## Hf2TiInN in P4/mmm
ML-r2SCAN results
sound velocity v_T (shear mode): 2.4 km s⁻¹

## Re2NGe in P4mm
ML-r2SCAN results
E_coh per atom: 5.9 eV/atom

## La2TeIrGe4 in Amm2
ML-r2SCAN results
max. plasma freq.: 3.9 eV

## Hf2Zr6Fe in P-62m
ML-r2SCAN results
unscreened Drude plasma frequency ħω_p: 3.3 eV

## Mg2TiCr3S8 in R-3m
ML-r2SCAN results
phonon free energy F_ph(1000 K): -288 meV atom⁻¹

## BaCa2LaRh in P4/mmm
ML-r2SCAN results
Debye temperature θ_D: 194 K

## Al2Te4O11 in P21/c
ML-r2SCAN results
estimated lowest direct bandgap: 3.6 eV

## CoPdAu in P4/nmm
ML-r2SCAN results
max. plasma freq.: 6.5 eV

## B9C4N3Cl4 in P21/m
ML-r2SCAN shifted to the HSE06 gap+SOC results
birefringence in the long-wavelength limit: 0.3

## Ga5Si5Ni26 in I4/mmm
ML-r2SCAN results
asymptotic Curie temperature: 35 K

## Sb2F7 in Pbcn
ML-r2SCAN results
E_coh per atom: 3.8 eV/atom

## Mn5Ru4Rh in P-1
ML-r2SCAN results
magnon bandwidth: 323 meV

## MgCo6Ge6 in Immm
ML-r2SCAN results
E_coh per atom: 4.2 eV/atom

## Ga2RuO6 in P-31m
ML-r2SCAN results
magnetic polarization J: 0.25 T

## Rb4Li2ScFe3O9 in P-1
ML-r2SCAN+U results
separation of the two highest valence bands in the VBM spin channel: 0.01 eV

## TbW9Ir4 in I4/mcm
ML-r2SCAN results
remark: 4f moments left out
degree of spin polarization of the current: 3 %